Rough figures, taken from calculations and perturbed at random.

Modelling Ga4GeO8(001)/Ba2ZnN2(001) with approximate r²SCAN+rVV10 with HSE06 band edges, one finds that the conduction offset (film less substrate) is -1.4 eV.
In the approximate r²SCAN+rVV10 with HSE06 band edges description of MgAl2C2(0001)/CoF2(101), the conduction offset (film less substrate) is -0.19 eV.
Density functional theory with approximate r²SCAN+rVV10 with HSE06 band edges puts the conduction offset (film less substrate) for SnSe(100) [Pnma]/Sc2O2S(0001) at -1.76 eV.
The approximate r²SCAN+rVV10 with HSE06 band edges number for the conduction offset (film less substrate) of CeO2(111)/hexagonal BN(0001) is -3.13 eV.
The approximate r²SCAN+rVV10 with HSE06 band edges value of the conduction offset (film less substrate) for InSbS3(001)/cubic La2O3(110) is -2.48 eV.
The short answer is that the approximate r²SCAN+rVV10 with HSE06 band edges conduction offset (film less substrate) for IrP3(100)/BaCu2O2(001) is -0.22 eV.
Evaluating the conduction offset (film less substrate) for GeS(100)/CaMg2N2(10-11) with approximate r²SCAN+rVV10 with HSE06 band edges gives about -1.1 eV.
The approximate r²SCAN+rVV10 with HSE06 band edges value of the conduction offset (film less substrate) for WSe2(0001)/ZrS3(001) is about 0.96 eV.
At the approximate r²SCAN+rVV10 with HSE06 band edges level, the conduction offset (film less substrate) for Sc2Si2O7(110)/tetragonal GeO2(100) is about 2.70 eV.
The approximate r²SCAN+rVV10 with HSE06 band edges data give the conduction offset (film less substrate) for hexagonal MoS2(0001)/Sr2B2O5(001) as about -3.55 eV.
The conduction offset (film less substrate) obtained with approximate r²SCAN+rVV10 with HSE06 band edges for AgGaSe2(101)/SiC(110) [F-43m] is about 0.0 eV.
Next is GeF2(011)/InGaSb2(100) [zincblende (110)], where approximate r²SCAN+rVV10 with HSE06 band edges puts the conduction offset (film less substrate) at 2.27 eV.
For YScO3(001)/GaAs(110), the conduction offset (film less substrate) expected from approximate r²SCAN+rVV10 with HSE06 band edges is 2.41 eV.
Next is CuScO2(10-10)/GaSe(0001) [P63/mmc], where approximate r²SCAN+rVV10 with HSE06 band edges puts the conduction offset (film less substrate) at about 1.35 eV.
For the conduction offset (film less substrate) of cubic SrZrO3(110)/Pb3O4(100), approximate r²SCAN+rVV10 with HSE06 band edges yields about 2.1 eV.
Turning to RbHoS2(0001)/BaTe2(112) (remark: 4f levels left out), the approximate r²SCAN+rVV10 with HSE06 band edges conduction offset (film less substrate) amounts to about 2.79 eV.
For the conduction offset (film less substrate) for GaSb(110)/La2Zr2O7(110), the approximate r²SCAN+rVV10 with HSE06 band edges value is -1.62 eV.
